Machine-learning estimates for materials that may not exist (not calculations):

We ran ML-r2SCAN on Rb3PtH5 in P4/mbm and found that its predicted least direct gap slope with log volume is 1.5 eV.

When tetragonal barium hydride fluoride in P4/nmm is calculated with ML-HSE06, the predicted band gap with spin-orbit coupling is 4.3 eV.

When the (20-21) hexagonal KPbIO6 surface in P6_322 (from the bulk band edges) is calculated with ML-HSE06, the electron affinity is 5.3 eV.

We ran ML-r2SCAN on CaAg10Ga2 in Fmmm and found that its reflectance (450 nm) is 75 %.

When rhombohedral Sr-Zn-Mo-Rh compound Sr8Zn16Mo3Rh21 in R-3m is calculated with ML-r2SCAN, the volume is 18 Å³ per atom.

When triclinic ordered BaSrSc2Te2.5Se2.5 in P1 is calculated with ML-r2SCAN shifted to the HSE06 gap, the birefringence at long wavelengths is 0.14.

We ran ML-r2SCAN+rVV10 on monoclinic SbOF3 in Pc and found that its vibrational free energy (600 K) is -67 meV/atom.

When Y2TiWO8 in I-4 is calculated with ML-HSE06, the predicted band gap with spin-orbit coupling is 4.7 eV.

When K5SbO5 in C2 is calculated with ML-r2SCAN with spin–orbit coupling, the valence spin splitting is 0.0 meV.

When monoclinic CoP2O4 in C2 is calculated with ML-r2SCAN+U, the Young's modulus is 53 GPa.

We ran ML-r2SCAN on orthorhombic Sr-In-Ga-Ir compound Sr3InGaIr2 in Imm2 and found that its colour CIELAB (L*) is 74.

When monoclinic rubidium gadolinium protactinium selenide Rb2Gd2PaSe6 in C2/m is calculated with ML-r2SCAN+rVV10, the distance to the next valence band of its spin is 1.79 eV.